Compound	Space group	Case	Functional	Remark	Result
Pb$_4$Sb$_2$Te$_7$	R$\bar{3}$m	temperature: 300	ML-r2SCAN	-	mean κ$_{lat}$ at 300 K with no phonon–isotope scattering (r2SCAN phonon BTE) 0.81 W/mK
amorphous LaScO3 on monolayer WSe2	-	-	ML-r2SCAN with hybrid band edges	a learned potential made the glass; this method failed a lab check	electron tunneling barrier 2.88 eV